| Formula | Space group | System | Theory | Remark | Result |
|---|---|---|---|---|---|
| GaNb₃N₆ | P2₁/m | Ga antisite on the Nb site, at the allowed chemical potentials that minimize its formation energy | ML-r²SCAN with HSE06 band edges | further charges may be stable | defect formation enthalpy with the Fermi energy at midgap 2.57 eV |
| Ag6SiO4(SO4) | I41/amd | P on Si's site | an ML model of the study of a defect (r²SCAN, against HSE06's band edges) | further charges may be stable | energy of formation of the defect with the Fermi energy at the gap centre, in the growth limit that favours it 0.42 eV |
| BaSi(PO₄)₂ | C2/m | C substitutional on O, at the allowed chemical potentials that minimize its formation energy | ML-r²SCAN with HSE06 band edges | further charges may be stable | defect formation enthalpy with the Fermi energy at midgap 4.63 eV |
| Rb₂MoO₂F₄ | Ama2 | H interstitial defect, at the allowed chemical potentials that minimize its formation energy | ML-r²SCAN with HSE06 band edges | further charges may be stable | defect formation enthalpy with the Fermi energy at midgap -0.01 eV |
| InGa3O6 | P-1 | interstitial H | an ML model of the study of a defect (r²SCAN, against HSE06's band edges) | further charges may be stable | energy of formation of the defect with the Fermi energy at the gap centre, in the growth limit that favours it -0.32 eV |
| TeSe2 | R-3m | Lu on Te's site, in the growth that favours it most | ML-r²SCAN+rVV10 with HSE06 band edges | further charges may be stable | defect formation enthalpy with the Fermi energy at midgap 0.45 eV |
| Cu₂MgSiSe₃S | Cm | Ga substitutional on Si | an ML model of the study of a defect (r²SCAN, against HSE06's band edges) | further charges may be stable | energy of formation of the defect with the Fermi energy at the gap centre, in the growth limit that favours it -0.01 eV |
| Ag₂Mg₂SiO₅ | I4/mcm | Ag antisite on the Mg site, at the allowed chemical potentials that minimize its formation energy | ML-r²SCAN with HSE06 band edges | further charges may be stable | defect formation enthalpy with the Fermi energy at midgap 0.95 eV |
| BeAlAsTe | R3m | H interstitial defect | an ML model of the study of a defect (r²SCAN, against HSE06's band edges) | further charges may be stable | energy of formation of the defect with the Fermi energy at the gap centre, in the growth limit that favours it 1.73 eV |
| CaO | Fm-3m | native Ca interstitial, at the allowed chemical potentials that minimize its formation energy | ML-r²SCAN with HSE06 band edges | further charges may be stable | defect formation enthalpy with the Fermi energy at midgap 4.36 eV |
| ZnBeGe₂N₄ | Pc | native N interstitial | an ML model of the study of a defect (r²SCAN, against HSE06's band edges) | further charges may be stable | energy of formation of the defect with the Fermi energy at the gap centre, in the growth limit that favours it 5.31 eV |
| Ba₂BiInS₅ | Cmc2₁ | Zn substitutional on In, at the allowed chemical potentials that minimize its formation energy | ML-r²SCAN+rVV10 with HSE06 band edges | further charges may be stable | defect formation enthalpy with the Fermi energy at midgap 0.06 eV |
| V₂O₅ | Cc | Mo substitutional on vanadium, at the allowed chemical potentials that minimize its formation energy | ML-r²SCAN with HSE06 band edges | further charges may be stable | defect formation enthalpy with the Fermi energy at midgap -1.05 eV |
| polar orthorhombic ZrO₂ | - | Ca interstitial defect | an ML model of the study of a defect (r²SCAN, against HSE06's band edges) | further charges may be stable | energy of formation of the defect with the Fermi energy at the gap centre, in the growth limit that favours it 3.21 eV |
| Ga₃O₃(PO₄) | R3m | Cu substitutional on Ga, at the allowed chemical potentials that minimize its formation energy | ML-r²SCAN with HSE06 band edges | further charges may be stable | defect formation enthalpy with the Fermi energy at midgap 1.11 eV |
| BiVO(PO₄) | P-1 | Er substitutional on Bi | an ML model of the study of a defect (r²SCAN, against HSE06's band edges) | further charges may be stable | energy of formation of the defect with the Fermi energy at the gap centre, in the growth limit that favours it 0.90 eV |
| SrLuO₂Cl | Cmcm | Hf substitutional on Lu, at the allowed chemical potentials that minimize its formation energy | ML-r²SCAN with HSE06 band edges | further charges may be stable | defect formation enthalpy with the Fermi energy at midgap -1.35 eV |
| Sr₄Gd₂O₇ | P2₁/c | Mg substitutional on Gd, at the allowed chemical potentials that minimize its formation energy | ML-r²SCAN with HSE06 band edges | further charges may be stable | defect formation enthalpy with the Fermi energy at midgap 0.27 eV |
| Sc₂Y₄O₉ | P-3c1 | Br interstitial defect | an ML model of the study of a defect (r²SCAN, against HSE06's band edges) | further charges may be stable | energy of formation of the defect with the Fermi energy at the gap centre, in the growth limit that favours it 4.11 eV |
| BaSO₄ | Pnma | F substitutional on O, at the allowed chemical potentials that minimize its formation energy | ML-r²SCAN with HSE06 band edges | further charges may be stable | defect formation enthalpy with the Fermi energy at midgap 0.82 eV |
| ordered AlAs₀.₇₅P₀.₂₅ | P-43m | native As interstitial, at the allowed chemical potentials that minimize its formation energy | ML-r²SCAN with HSE06 band edges | further charges may be stable | defect formation enthalpy with the Fermi energy at midgap 3.58 eV |
| C4H6N2O3 | P212121 | H on N's site, in the growth that favours it most | ML-r²SCAN with HSE06 band edges | further charges may be stable | defect formation enthalpy with the Fermi energy at midgap 0.74 eV |
| Pb₂ScSbO₆ | C2/m | F substitutional on O, at the allowed chemical potentials that minimize its formation energy | ML-r²SCAN with HSE06 band edges | further charges may be stable | defect formation enthalpy with the Fermi energy at midgap 0.16 eV |
| ScNbO₄ | P2/c | Mg substitutional on Sc | an ML model of the study of a defect (r²SCAN, against HSE06's band edges) | further charges may be stable | energy of formation of the defect with the Fermi energy at the gap centre, in the growth limit that favours it 0.09 eV |
| β-SiB₃ | - | Al substitutional on Si, at the allowed chemical potentials that minimize its formation energy | ML-r²SCAN with HSE06 band edges | further charges may be stable | defect formation enthalpy with the Fermi energy at midgap 1.18 eV |
| Zn₂Hg₂Te₂SeS | P1 | La substitutional on Hg, at the allowed chemical potentials that minimize its formation energy | ML-r²SCAN with HSE06 band edges | further charges may be stable | defect formation enthalpy with the Fermi energy at midgap 1.45 eV |
| Ra₂TaNbF₁₄ | P4/mcc | S substitutional on F, at the allowed chemical potentials that minimize its formation energy | ML-r²SCAN with HSE06 band edges | further charges may be stable | defect formation enthalpy with the Fermi energy at midgap 1.76 eV |
| Cu₃TaO₄ | P-43m | native O interstitial, at the allowed chemical potentials that minimize its formation energy | ML-r²SCAN+rVV10 with HSE06 band edges | further charges may be stable | defect formation enthalpy with the Fermi energy at midgap 0.93 eV |
| Ga₄SiO₈ | C2/m | H interstitial defect | an ML model of the study of a defect (r²SCAN, against HSE06's band edges) | further charges may be stable | energy of formation of the defect with the Fermi energy at the gap centre, in the growth limit that favours it 0.26 eV |
| Cs₇AgPb₈ | Pa-3 | K substitutional on Cs, at the allowed chemical potentials that minimize its formation energy | ML-r²SCAN with HSE06 band edges | further charges may be stable | defect formation enthalpy with the Fermi energy at midgap 0.05 eV |
| CaZrO₃ | Pnma | H interstitial defect | an ML model of the study of a defect (r²SCAN, against HSE06's band edges) | further charges may be stable | energy of formation of the defect with the Fermi energy at the gap centre, in the growth limit that favours it 0.75 eV |
| ScO₂ | C2/m | Cr substitutional on Sc, at the allowed chemical potentials that minimize its formation energy | ML-r²SCAN with HSE06 band edges | further charges may be stable | defect formation enthalpy with the Fermi energy at midgap 0.86 eV |